Rough figures, taken from calculations and perturbed at random

## zircon-type HfO4Si, Be_i migration, q = +2
approximate HSE06 results
migration barrier along [0 0 1]: 0.03 eV

## rutile O2Ti, Va_Ti-mediated Ge_Ti diffusion, q = -4
approximate HSE06 results
migration barrier along [0 0 1]: 1.15 eV

## GeO2 (space group P42/mnm), Mn migration by the interstitial mechanism, rutile, charge +3, unpaired electrons: 4
approximate HSE06 results
migration barrier along [0 0 1]: 0.94 eV

## LaAlO3 (space group R-3c), Cl migration by the vacancy mechanism, rhombohedral, on O's site, paired with a vacancy of O, charge +3
approximate r²SCAN results
remark: The guest and the vacancy have formal charges of one sign, so they may repel, and be kept together only by the definition
Em (3D): 0.3 eV

## bulk 2H-S2W, Ru_i migration, q = 0, unpaired electrons: 2
approximate r²SCAN results
Em in the (0 0 1) plane: 0.61 eV

## SeZn, Va_Se-mediated Cl_Se diffusion, q = +1
approximate r²SCAN results
Em (3D): 2.17 eV

## zincblende SZn, Va_Zn-mediated Cu_Zn diffusion, q = -2, unpaired electrons: 1
approximate HSE06 results
Em (3D): 1.24 eV

## ZnO (space group P63mc), C migration by the interstitial mechanism, wurtzite, charge +2
approximate r²SCAN results
Em in the (0 0 1) plane: 1 eV

## β-N4Si3, Ag_i migration, q = 0, unpaired electrons: 1
approximate r²SCAN results
migration barrier along [0 0 1]: 0.17 eV

## AlAs (space group F-43m), vanadium migration by the interstitial mechanism, zinc-blende, charge +2, unpaired electrons: 3
approximate HSE06 results
Em (3D): 1.89 eV

## Al2O3 (space group C2/m), Pd migration by the interstitial mechanism, θ-phase, charge 0
approximate HSE06 results
migration barrier along [0 1 0]: 0.1 eV

## BeO (space group P63mc), S migration by the interstitial mechanism, wurtzite, charge +2
approximate HSE06 results
migration barrier along [1 1 0]: 0.56 eV

## GaAs (space group F-43m), Br migration by the interstitial mechanism, zinc-blende, charge +1
approximate r²SCAN results
Em (3D): 0.97 eV

## Y3Al5O12 (space group Ia-3d), Pd migration by the interstitial mechanism, garnet, charge 0
approximate HSE06 results
Em (3D): 0.31 eV

## monoclinic O2Zr, Cl_i migration, q = -1
approximate r²SCAN results
remark: The r2SCAN search in 240 sites also met a path whose top is at only about 1.1 eV
Em in the (1 0 0) plane: 2.48 eV

## rhombohedral LiO3Ta, F_i migration, q = +1
approximate r²SCAN results
remark: The r2SCAN search in 80 sites also met a path whose top is at only about 2.2 eV; At the highest saddle the closed shell isn't the lowest electronic state
Em (3D): 2 eV

## Ge, Va_Ge-mediated B_Ge diffusion, q = -2, unpaired electrons: 1
approximate r²SCAN results
remark: The search reached its limit of time before it had tried every likely hop, so a lower path is likelier than usual; At the lowest form or the saddle a carrier is only weakly bound, and spreads over much of the supercell
Em (3D): 1.95 eV

## AlN, O_i migration, q = 0
approximate HSE06 results
Em (3D): 1.88 eV

## rocksalt CTa, Va_Ta-mediated Mo_Ta diffusion
approximate r²SCAN results
remark: The lowest form has the vacancy as far from the guest as the definition allows, so they may repel, and be kept together only by the definition
Em (3D): 5.33 eV

## rhombohedral FOY, Va_Y-mediated Si_Y diffusion, q = -2
approximate HSE06 results
Em in the (0 0 1) plane: 2.81 eV

## monoclinic HfO2, Ni_i migration, q = +2
approximate r²SCAN results
remark: At the highest saddle the closed shell isn't the lowest electronic state; If the spin changes on the way, to 2 unpaired electrons, the barrier in r2SCAN could be as low as 3.27 eV; If the spin changes on the way, to 2 unpaired electrons, the barrier in HSE06 could be as low as 3.10 eV
Em in the (1 0 0) plane: 4.38 eV

## hexagonal BN, H_i migration, q = -1
approximate r²SCAN results
Em in the (0 0 1) plane: 0.07 eV

## W, Va_W-mediated Co_W diffusion
approximate r²SCAN results
Em (3D): 1.66 eV

## bulk 2H-Se2W, Co_i migration, q = 0, unpaired electrons: 1
approximate HSE06 results
remark: At the lowest form or the saddle a carrier is only weakly bound, and spreads over much of the supercell
Em in the (0 0 1) plane: 0.49 eV